Estimates for ideal, clean interfaces

film of MnIr(112) on InF3(01-12)
functional: ML-estimated r²SCAN+rVV10
remark: this method failed a lab check: work of separation
ideal work of separation (W_sep): 1.39 J m-2

film of TiSe(10-10) on SiTe2(0001)
functional: ML-estimated r²SCAN+rVV10
ideal work of separation (W_sep): 0.76 J m-2

Fm-3m PbTe(110) on Cmc21 HfGeTe4(010)
functional: ML-estimated r²SCAN+rVV10
ideal work of separation (W_sep): 0.27 J m-2

film of Er(10-10) on KCl(100)
functional: ML-estimated r²SCAN+rVV10
remark: this method failed a lab check: work of separation
ideal work of separation (W_sep): 0.35 J m-2

film of TaNi2(001) on Co2MnSi(110)
functional: ML-estimated r²SCAN+rVV10
ideal work of separation (W_sep): 4.26 J m-2

R-3m Bi2Te2S(0001) on Cmcm TlI(001)
functional: ML-estimated r²SCAN+rVV10
ideal work of separation (W_sep): 0.26 J m-2

film of RhSi(110) on Cr(110)
functional: ML-estimated r²SCAN+rVV10
ideal work of separation (W_sep): 3.75 J m-2

film of Hf5Te4(110) on Pd3B(001)
functional: ML-estimated r²SCAN+rVV10
ideal work of separation (W_sep): 2 J m-2

I4/mcm Hf2Si(211) on P-6m2 NbN(10-12)
functional: ML-estimated r²SCAN+rVV10
ideal work of separation (W_sep): 4.15 J m-2

film of Ti8C5(0001) on ErMg(111)
functional: ML-estimated r²SCAN+rVV10
ideal work of separation (W_sep): 3.2 J m-2

film of Ti(0001) on YCu5(10-10)
functional: ML-estimated r²SCAN+rVV10
ideal work of separation (W_sep): 3.58 J m-2

film of PbF4(001) on CaSO4(010)
functional: ML-estimated r²SCAN+rVV10
ideal work of separation (W_sep): 0.27 J m-2

Cmcm NiB(111) on Cmcm InI(010)
functional: ML-estimated r²SCAN+rVV10
remark: this method failed a lab check: work of separation
ideal work of separation (W_sep): 0.67 J m-2

film of OsP2(101) on PdSe2(001)
functional: ML-estimated r²SCAN+rVV10
ideal work of separation (W_sep): 1.26 J m-2

P42/mnm MoO2(100) on Cmcm MgTi2O5(001)
functional: ML-estimated r²SCAN+rVV10
remark: this method failed a lab check: work of separation
ideal work of separation (W_sep): 1.73 J m-2

P63/mmc Sm(0001) on C2/m CuAl(10-1)
functional: ML-estimated r²SCAN+rVV10
ideal work of separation (W_sep): 2.79 J m-2

P63/mmc NiSb(0001) on Pnma Ca3SiO(110)
functional: ML-estimated r²SCAN+rVV10
remark: this method failed a lab check: work of separation
ideal work of separation (W_sep): 2.12 J m-2

P-1 HfZrO4(001) [baddeleyite (001)] on Cmcm MgTi2O5(110)
functional: ML-estimated r²SCAN+rVV10
ideal work of separation (W_sep): 1.46 J m-2

film of HoHg(110) on tetragonal ZrO2(100)
functional: ML-estimated r²SCAN+rVV10
remark: this method failed a lab check: work of separation
ideal work of separation (W_sep): 2.34 J m-2

film of Na(100) on FeNi3(100)
functional: ML-estimated r²SCAN+rVV10
ideal work of separation (W_sep): 1.48 J m-2

Fm-3m Li2O(111) on Cmc21 Ag2GeS3(010)
functional: ML-estimated r²SCAN+rVV10
ideal work of separation (W_sep): 0.73 J m-2

film of AgI(110) on cubic PbTiO3(100)
functional: ML-estimated r²SCAN+rVV10
ideal work of separation (W_sep): 0.4 J m-2

I4/mmm Ba2ZnN2(101) on Pnma LaAsTe(101)
functional: ML-estimated r²SCAN+rVV10
ideal work of separation (W_sep): 1.17 J m-2

Ta(110) deposited on diamond-type C(110)
functional: ML-estimated r²SCAN+rVV10
remark: this method failed its lab check
separation work: 6.03 J m-2

film of NdNbO4(010) on Ba2ZnN2(101)
functional: ML-estimated r²SCAN+rVV10
ideal work of separation (W_sep): 0.63 J m-2

Y(0001) deposited on HfSi2(101)
functional: ML-estimated r²SCAN+rVV10
remark: this method has passed no lab check, and failed one on pairs that react
separation work: 2.93 J m-2

film of YSe(100) on Au(100)
functional: ML-estimated r²SCAN+rVV10
ideal work of separation (W_sep): 2.3 J m-2

film of Ta2C(0001) on NbGa3(001)
functional: ML-estimated r²SCAN+rVV10
ideal work of separation (W_sep): 4.8 J m-2

Pa-3 PtP2(110) on P63/mmc MoS2(0001)
functional: ML-estimated r²SCAN+rVV10
ideal work of separation (W_sep): 0.32 J m-2

film of TaB2(10-11) on V(100)
functional: ML-estimated r²SCAN+rVV10
ideal work of separation (W_sep): 4.48 J m-2

Fd-3m TiW(111) [bcc (111)] on Fm-3m Pb(111)
functional: ML-estimated r²SCAN+rVV10
ideal work of separation (W_sep): 2.43 J m-2

film of ScSb(100) on SrHfO3(010)
functional: ML-estimated r²SCAN+rVV10
remark: this method failed a lab check: work of separation
ideal work of separation (W_sep): 1.42 J m-2